{"formula": "ML TiS3 in contact with MoSi2(110)", "xc": "ML-r2SCAN+rVV10 with HSE06 band edges", "remark": "this method failed a lab check", "n-type barrier height [eV]": 0.16}
{"formula": "ML Bi2Te3 in contact with Rh(110)", "xc": "ML-r2SCAN+rVV10 with HSE06 band edges", "remark": "this method failed a lab check", "n-type barrier height [eV]": -0.48}